{"compound": "amorphous Ge11Se89", "method": "an ML model of a learned potential", "density (d) [g cm⁻³]": 4.01}
{"compound": "amorphous Si85Ti15 oxynitride with 34% N", "method": "an ML model of a learned potential", "density (d) [g cm⁻³]": 2.70}
{"compound": "amorphous Ge0.03As0.12Te0.85", "method": "an ML model of a learned potential", "density (d) [g cm⁻³]": 5.70}
{"compound": "amorphous phosphorus scandium titanium oxynitride (Sc/(P+Sc+Ti) = 0.15, Ti/(P+Sc+Ti) = 0.12, N/(N+O) = 0.06)", "method": "an ML model of a learned potential", "density (d) [g cm⁻³]": 2.86}
{"compound": "amorphous Mg67Si33 oxynitride with 20% N", "method": "an ML model of a learned potential", "density (d) [g cm⁻³]": 2.84}
{"compound": "amorphous La0.46Sc0.39Si0.15O1.57", "method": "an ML model of a learned potential", "density (d) [g cm⁻³]": 4.94}
{"compound": "amorphous Ga0.17Ge0.11As0.26Se0.46", "method": "an ML model of a learned potential", "density (d) [g cm⁻³]": 4.58}
{"compound": "amorphous Si0.14As0.2Se0.66", "method": "an ML model of a learned potential", "density (d) [g cm⁻³]": 3.69}